Machine-learning estimates, not calculations

ML-HSE06 hybrid DFT predicts that a substitutional Hf impurity at the Ge site next to a substitutional Ca impurity at the Ge site in rutile GeO$_{2}$ (P4$_{2}$/mnm, tetragonal) (remark: shallow levels aren't counted) has a (2+/+) CTL above the VBM of 0.02 eV.
surrogate HSE06 hybrid DFT predicts that a substitutional S impurity at the O site next to a substitutional Ca impurity at the Si site in α-quartz SiO$_{2}$ (P3$_{2}$21, trigonal) (remark: shallow levels aren't counted) has a (2+/+) CTL above the VBM of 1.81 eV.
ML-predicted HSE06 hybrid DFT gives a substitutional C impurity at the Al site next to a substitutional As impurity at the N site in 2H-AlN (remark: shallow levels aren't counted) a (+/0) CTL above the VBM of 3.81 eV.
surrogate HSE06 hybrid DFT predicts that a substitutional Lu impurity at the Si site next to a substitutional C impurity at the N site in β-Si$_{3}$N$_{4}$ (remark: shallow levels aren't counted) has a (+/0) CTL above the VBM of 0.73 eV.
surrogate HSE06 hybrid DFT predicts that Co in an interstitial position next to a substitutional Hf impurity at the In site in InGaZnO$_{4}$ (P2/m, monoclinic) (alloy in an ordered configuration) (remark: shallow levels aren't counted) has a (4+/3+) CTL above the VBM of 0.04 eV.
surrogate HSE06 hybrid DFT gives a Si vacancy defect next to a substitutional Sb impurity at the Si site in 4H-SiC (P6$_{3}$mc, hexagonal) (remark: shallow levels aren't counted) a (+/0) CTL above the VBM of 0.76 eV.
ML-estimated HSE06 hybrid DFT gives a substitutional Sn impurity at the In site next to a substitutional As impurity at the In site in bixbyite In$_{2}$O$_{3}$ (Ia$\bar{3}$, cubic) (remark: shallow levels aren't counted) a (3+/+) CTL above the VBM of 1.96 eV.
estimated HSE06 hybrid DFT predicts that O on Zn's site next to S on O's site in wurtzite ZnO (P63mc) (remark: shallow levels aren't counted) has a (+/0) CTL above the VBM of 1.12 eV.
surrogate HSE06 hybrid DFT predicts that a Zr vacancy defect next to a substitutional Sn impurity at the Zr site in monoclinic ZrO$_{2}$ (remark: shallow levels aren't counted) has a (0/-) CTL above the VBM of 1.88 eV.
surrogate HSE06 hybrid DFT predicts that a substitutional Sb impurity at the Ce site next to a substitutional Re impurity at the Ce site in ceria (CeO$_{2}$) (remark: shallow levels aren't counted) has a (+/0) CTL above the VBM of 2.84 eV.
ML-HSE06 hybrid DFT gives Ni in an interstitial position next to a substitutional Cl dopant in c-Si (remark: shallow levels aren't counted) a (3+/2+) CTL above the VBM of 0.12 eV.
ML-predicted HSE06 hybrid DFT gives Ge on Ca's site next to Zr on Ca's site in CaF2 (Fm-3m) (remark: shallow levels aren't counted) a (2+/+) CTL above the VBM of 6.41 eV.